Surrogate-model predictions for real and hypothetical materials (not calculations).

HfTa5CrGe2 in Pnma; ML-DFT (r2SCAN); density of states at the Fermi energy: 0.61 per eV per atom
Nb5Co4Al in P4/mmm; ML-DFT (r2SCAN); A_U: 0.7
CuC10As2H8I2Cl2 in P-1; ML-r2SCAN+rVV10; ΔE to next CB (same spin): 0.6 eV
amorphous Sn47In36Al17 oxide; ML-r2SCAN+rVV10 (remark: a learned potential made the glass); mean coordination of the cations: 5.6